According to ML-r²SCAN, CoCrB metallic glass (atomic ratio Co:Cr:B = 68:11:21) (remark: a learned potential made the glass; the modulus is about 15% above a fully relaxed glass's) has a Young's modulus of 180 GPa. At the ML-r²SCAN level, α-Mg3N2 shows a static dielectric constant ε_0 of 10.5. According to ML-r²SCAN+rVV10, the Co2CuNiPtS8Sb (1-10) surface (P-1) has an IP of 5.36 eV. At the ML-r²SCAN+rVV10 level, a ZrSe3 (001)/InP (110) junction (remark: this method failed a lab check) shows a work of separation W_sep of 0.28 J/m2. At the ML-r²SCAN+U and HSE06 level, Cs2HgTiO4 (P21/m) shows an ion-clamped dielectric constant of 3.23. At the ML-r²SCAN level, Sr3Ir/a-HfSiO4, interfacial oxygen 2 nm⁻² (remark: a learned potential made the glass; this method failed a lab check) shows an effective work function of 3.67 eV. At the ML-r²SCAN level, AgMg3Sr4 (P4/mmm) shows a modulus of elasticity in shear of 12.8 GPa. At the ML-r²SCAN+rVV10 level, the Au_Sb–Sb_Au double antisite in AuCaSb (P6_3/mmc) (charge: 0) shows a close anti-site pair energy of 1.92 eV. According to ML-r²SCAN+rVV10, a-Si32.5B1O66.5 (remark: a learned potential made the glass) has a formation energy E_f of -2.95 eV per atom. According to ML-r²SCAN+rVV10 with HSE06 band edges, an O_S center in SSr (Cmcm) (remark: further charges may be stable) has a (0/-1) defect level above the top of the valence band of 3.76 eV. At the ML-r²SCAN level, the quadruple perovskite CaCu3O12Ti4 (100) surface shows an IP of 5.34 eV. According to ML-r²SCAN, the (331) surface of BaScB12 (Fm-3m) has a work function φ of 3.84 eV. According to ML-r²SCAN, CoHfFeP metallic glass (atomic ratio Co:Hf:Fe:P = 59:11:7:23) (remark: a learned potential made the glass; the modulus is about 15% above a fully relaxed glass's) has a Young's modulus of 166 GPa. At the ML-r²SCAN+rVV10 level, the AgLaSe2 (010) surface (Cc) shows an IP of 5.32 eV. According to ML-GGA-PBEsol, the (0001) surface of Hf2AsS2 (R-3m) has a work function φ of 5.24 eV. At the ML-r²SCAN level, the O_H–H_O double antisite in C17H18O (P-1) (charge: 0) shows a close anti-site pair energy of 0.56 eV. At the ML-r²SCAN level, BCsO2 (Pbca) shows a modulus of elasticity in shear of 10.9 GPa. According to ML-r²SCAN with HSE06 band edges, ScCu2Ga on Si(110) (remark: this method failed a lab check) has an n-type Schottky barrier of 0.34 eV. According to ML-r²SCAN, a-GaAsSbP (atomic ratio Ga:As:Sb:P = 16:11:22:51) (remark: a learned potential made the glass) has a low-frequency dielectric constant of 20.4. At the ML-DD-r²SCANH with spin-orbit coupling level, Na8HgIn6TiS16 (P2/m) shows a predicted bandgap of 2.02 eV. At the ML-r²SCAN+rVV10 with HSE06 band edges level, the Zr-terminated orthorhombic perovskite-structured SrZrO3 (101)/Al3Sc (111) interface shows an n-type Schottky barrier of 1.44 eV. At the ML-r²SCAN+rVV10 with HSE06 band edges level, Mg on In's site in In4S5 (C2/m) (remark: further charges may be stable) shows a (0/-1) defect level above the top of the valence band of 0.23 eV. At the ML-r²SCAN level, the Be_Ni–Ni_Be double antisite in Be5CoNi3 (Cmmm) (charge: 0) shows a close anti-site pair energy of 0.80 eV. According to ML-r²SCAN, Li2ZrAlB8 (P6/mmm) has a bulk modulus K of 159 GPa.